Ca12Bi7AlGe12O48 [R-3] | ML-r²SCANh | formation energy: -2.3 eV/atom
Cu3BeO4 [#31] | ML-HSE06 | estimated band gap: 2.7 eV
GaAs/GaP on In0.125Ga0.875As(001) | ML-HSE06 + SOC (remark: this method failed a lab check) | electron barrier from the first layer into the second: 0.0 eV
K3SrHf2W2O12 [#115] | ML-r²SCAN+rVV10 | estimated band gap: 0.0 eV
Sb4TeSe5 [P21/c] | ML-r²SCAN+rVV10 | formation energy: -0.2 eV/atom
NaLiSi2O5 [#9] | ML-r²SCAN+rVV10 | bulk modulus: 60 GPa
β-Al0.5In0.25Ga1.25O3/β-Al1.25In0.25Ga0.5O3 heterostructure (substrate: β-Al1.5Ga0.5O3(001)) | an ML model of a dielectric-dependent hybrid + SOC (remark: this method failed a lab check) | hole barrier from the first layer into the second: 0.3 eV
WSi2(110)/WSe2 monolayer junction | ML-r²SCAN+rVV10 | unrelaxed work of separation: 0.7 J/m²